| crystal | symmetry | theory | μ0M [T] |
|---|---|---|---|
| Mn6Zn2PtN3 | C2/m | ML-r2SCAN | 0.003 |